Machine-learning estimates (not calculations)

ML-r2SCAN+rVV10 gives the Au(100)/monolayer HfS2 contact a unrelaxed work of separation of 0.63 J/m².
ML-r2SCAN+rVV10 predicts that monolayer Bi2Se3 on As(0001) has a unrelaxed work of separation of 0.28 J/m².
ML-r2SCAN+rVV10 predicts that the Ir(111)/monolayer GeSe contact has a unrelaxed work of separation of 2.07 J/m².
ML-r2SCAN+rVV10 gives the ZrSiS/monolayer MoSi2N4 contact a unrelaxed work of separation of 0.32 J/m².
ML-r2SCAN+rVV10 predicts that the Ir(100)/monolayer MoSSe (Se side down) contact has a unrelaxed work of separation of 1.59 J/m².
ML-r2SCAN+rVV10 predicts that the Re(10-10)/monolayer TiS3 contact has a unrelaxed work of separation of 5.09 J/m².
ML-r2SCAN+rVV10 gives the Mg(10-10)/monolayer ZrS3 contact a unrelaxed work of separation of 2.45 J/m².
ML-r2SCAN+rVV10 gives monolayer Sb2Te3 on W(100) a unrelaxed work of separation of 4.44 J/m².
ML-r2SCAN+rVV10 gives the TaC(100)/monolayer PtS2 contact a unrelaxed work of separation of 1.27 J/m².
ML-r2SCAN+rVV10 predicts that monolayer GaTe on ZrC(100) has a unrelaxed work of separation of 0.44 J/m².
ML-r2SCAN+rVV10 predicts that the Pt3Sn(111)/monolayer Sb2Te3 contact has a unrelaxed work of separation of 1.30 J/m².
ML-r2SCAN+rVV10 gives the Y(0001)/monolayer α-In2Se3 (tetrahedral In down) contact a unrelaxed work of separation of 5.78 J/m².
ML-r2SCAN+rVV10 predicts that monolayer GaS on PdBi2 has a unrelaxed work of separation of 0.25 J/m².
ML-r2SCAN+rVV10 gives the HfN(100)/monolayer phosphorene contact a unrelaxed work of separation of 1.82 J/m².
ML-r2SCAN+rVV10 gives the TaN(110)/monolayer BiOCl contact a unrelaxed work of separation of 2.50 J/m².
ML-r2SCAN+rVV10 predicts that monolayer GeS on Al(100) has a unrelaxed work of separation of 0.58 J/m².
ML-r2SCAN+rVV10 predicts that the As(01-12)/monolayer ZrNCl contact has a unrelaxed work of separation of 0.27 J/m².
ML-r2SCAN+rVV10 predicts that the Pd(111)/monolayer ZrS3 contact has a unrelaxed work of separation of 1.81 J/m².
ML-r2SCAN+rVV10 gives the Td-MoTe2/monolayer Sb2Te3 contact a unrelaxed work of separation of 0.27 J/m².
ML-r2SCAN+rVV10 predicts that the Rh(110)/monolayer PdS2 contact has a unrelaxed work of separation of 2.54 J/m².
ML-r2SCAN+rVV10 predicts that monolayer SnSe on Sn(100) has a unrelaxed work of separation of 0.55 J/m².
ML-r2SCAN+rVV10 predicts that the VTe2/monolayer InSe contact has a unrelaxed work of separation of 0.25 J/m².
ML-r2SCAN+rVV10 predicts that the Au(110)/monolayer MoSSe (S side down) contact has a unrelaxed work of separation of 0.83 J/m².
ML-r2SCAN+rVV10 predicts that the NiTe2/monolayer WSe2 contact has a unrelaxed work of separation of 0.30 J/m².